Surrogate-model predictions

According to estimated r2SCAN+rVV10, AgMg(110)/fluorite-structured ThO2(111) (remark: this method failed a lab check: a work of adhesion's change between two substrates) has an interfacial work of separation of 0.84 J m⁻².
At the estimated r2SCAN+rVV10 level, Li(110)/zircon-structured HfSiO4(100) (remark: this method failed a lab check: a work of adhesion's change between two substrates) shows an interfacial work of separation of 1.15 J m⁻².
According to estimated r2SCAN+rVV10, hexagonal Ru(10-10) on rhombohedral RbPrSe2(0001) (remark: this method failed a lab check: work of separation) has an interfacial work of separation of 0.62 J m⁻².
At the estimated r2SCAN+rVV10 level, La(001)/MnP-structured PtSi(210) (remark: this method has passed no lab check, and failed one on pairs that react) shows an interfacial work of separation of 3.18 J m⁻².